Machine-learning estimates, not calculations

a film of PdHg (101) on NiSi2 (111) was studied in surrogate r2SCAN+rVV10, where its work of separation equals 2.2 J/m². Within surrogate r2SCAN+rVV10, a film of HfRu (111) on CuAu (110) is found to have a work of separation of 3.61 J/m². AgMg(110) on TiC(001) (rock salt structure) was studied in surrogate r2SCAN+rVV10 (remark: this method has passed no lab check, and failed one on pairs that react), where its work of separation equals 1.73 J/m². Within surrogate r2SCAN+rVV10, a film of Cs2PtCl6 (111) on Sr2NI (0001) is found to have a work of separation of 0.14 J/m². a film of BaMoO3 (110) on VH2 (110) was studied in surrogate r2SCAN+rVV10, where its work of separation equals 2.39 J/m². Pm-3m YZn(110) on Pm-3m RbGeI3(110) was studied in surrogate r2SCAN+rVV10 (remark: this method failed a lab check: work of separation), where its work of separation equals 1.69 J/m². a film of Nb2GaC (0001) on Ni3Si (111) was studied in surrogate r2SCAN+rVV10, where its work of separation equals 4.94 J/m². Within surrogate r2SCAN+rVV10, Pmmn Cu3Al(001) on P63/mmc Nd(0001) is found to have a work of separation of 2.61 J/m². a film of MoC (10-10) on Sb2Se3 (100) was studied in surrogate r2SCAN+rVV10 (remark: this method failed a lab check: work of separation), where its work of separation equals 1.03 J/m². a film of CuInTe2 (110) on KHgF3 (110) was studied in surrogate r2SCAN+rVV10, where its work of separation equals 0.98 J/m². Within surrogate r2SCAN+rVV10, a film of FeP2 (101) on PdSe2 (001) is found to have a work of separation of 1.37 J/m². a film of Pt (110) on LaInO3 (100) was studied in surrogate r2SCAN+rVV10 (remark: this method failed a lab check: work of separation), where its work of separation equals 2.07 J/m². a film of TaBO4 (110) on Bi2TeO6 (110) was studied in surrogate r2SCAN+rVV10, where its work of separation equals 1.59 J/m². Within surrogate r2SCAN+rVV10, a film of Pb2OClF (111) on SrTiO3 (100) is found to have a work of separation of 1.15 J/m². Within surrogate r2SCAN+rVV10, AgMg (110) on an IrO2 (110) substrate (remark: this method has passed no lab check, and failed one on pairs that react) is found to have a work of separation of 3.11 J/m². CoAl(110) on Ni2B(112) (CuAl2 structure) was studied in surrogate r2SCAN+rVV10 (remark: this method has passed no lab check, and failed one on pairs that react), where its work of separation equals 3.97 J/m².